All results below come from a machine-learned surrogate that estimates what the named method would give; none is a calculation or measurement. Some random noise has been added.

ML-estimated DFT-r2SCAN | beryllium on a host lattice site at the interface of SiGe(110) with an overlayer of NbSi₂ (CrSi2 type) (remark: an idealized interface) | dopant segregation energy | -1.4 eV
With exchange and correlation described by ML-estimated DFT-r2SCAN, the segregation energy (minimum dopant energy over interface sites minus its energy within the semiconductor) for an interface between a-Lu₀.₈Ti₀.₂O₁.₆ and Si(001) containing one boron atom in an interstitial position (remark: an idealized interface; a learned potential made the glass) is -3.05 eV.
The predicted segregation energy for the HfW₂ (relaxed from COD 1538989)/Si(110) heterointerface hosting an extra zinc atom between lattice sites (remark: an idealized interface), using ML-estimated DFT-r2SCAN, is -1.78 eV.
The value we adopt for the ML-estimated DFT-r2SCAN best-site segregation energy of a substitutional tin atom in the interfacial region of Re (hcp)/Ge(001) (remark: an idealized interface) is about 0.00 eV.
